Surrogate-model predictions for real and hypothetical materials:

1. monolayer HfS2 on In(001): ML-r2SCAN+rVV10 Wad (unrelaxed) 0.45 J m-2
2. a-Si20.7Ge8.1Na6.6B1.5O63.1: ML-DFT-r2SCAN (remark: a learned potential made the glass) εs 5.20
3. Pd4Cu3Ge(100) slab (No. 139): ML-DFT-r2SCAN surface energy σ 1.50 J m-2
4. Re3Y/SiO2: ML-DFT-r2SCAN (remark: a learned potential made the glass; this method failed a lab check) effective workfunction Φ_eff 3.35 eV